Estimates, from a fitted model

ML-estimated thermal conductivity λ [W/(m K)]
BaGeBi2 = 3.9
K9O2 = 66
Dy3Sb4Ni3 = 2.6
MgSiN2Yb0.018Bi0.002O0.03 = 18
Ce0.98Bi0.02Co1.83As2 = 4.5
Sn2RuSe4 (Pbca) = 1.3
Li2.95K0.05N = 5.5
Cr2Ni7MoP2O18 = 3.5
Sc0.03Al0.97N = 35
La0.01Sr1.99Nb2O7 = 1.4
Cu3SbTe4 = 6.0
Nb5Se2 = 9
Ba3GaSb3 = 0.9
KCdAs = 2.5
Gd0.96Y0.04VO4 = 8.0
CsZnF3 = 2.0
SnS1.85Te0.15 = 2.3
Cs2TaTe3 = 0.61
CaBiO2(NO3) (Cm) = 1.4
Nd2Te2S = 1.2
Zr0.8Y0.2O1.926 = 2.1
MnFeGe (Pnma) = 7.0
Cs2Ag3I5 = 0.19
Sb3Pt = 5.4